* BaCaNI (R3m): ML-r2SCAN incompressibility 44 GPa
* Nb7Al16CoPd7Ru2 (P63mc): ML-r²SCAN+rVV10 incompressibility 173 GPa
* Li3Ti4WN8 (R-3m, No. 166): ML-r2SCAN incompressibility 202 GPa
* LaScC2 (P-1): ML-r2SCAN incompressibility 93 GPa